Estimated by a model fitted to DFT

{"formula": "MgCu2-type ZrW₂(110)/face-centered cubic Au(111) interface", "xc": "surrogate r2SCAN+rVV10", "work of separation W_sep [J m-2]": 4.2}
{"formula": "cubic NdSe(100)/inverse perovskite Ti₃InN(100) interface", "xc": "surrogate r2SCAN+rVV10", "work of separation W_sep [J m-2]": 2.1}
{"formula": "cubic ZnSe(110)/hexagonal CuScO₂(101̄0) interface", "xc": "surrogate r2SCAN+rVV10", "work of separation W_sep [J m-2]": 0.4}
{"formula": "Pm-3m TiRu(110) on Pna21 LiB3O5(100)", "xc": "surrogate r2SCAN+rVV10", "remark": "this method failed a lab check: work of separation", "work of separation W_sep [J m-2]": 1.3}
{"formula": "film of Be(0001) on BaO-terminated BaZrO₃(001)", "xc": "surrogate r2SCAN+rVV10", "remark": "this method failed a lab check: a work of adhesion's change between two substrates", "work of separation W_sep [J m-2]": 0.9}
{"formula": "cubic Ir(110)/rhombohedral MoS₂(0001) interface", "xc": "surrogate r2SCAN+rVV10", "remark": "this method failed a lab check: work of separation", "work of separation W_sep [J m-2]": 2}
{"formula": "Immm Sr2PdO3(101) on P-3m1 La2O3(0001)", "xc": "surrogate r2SCAN+rVV10", "work of separation W_sep [J m-2]": 1.1}
{"formula": "rhombohedral RbTmO₂(101̄4)/orthorhombic Au₂O₃(010) interface", "xc": "surrogate r2SCAN+rVV10", "work of separation W_sep [J m-2]": 1.6}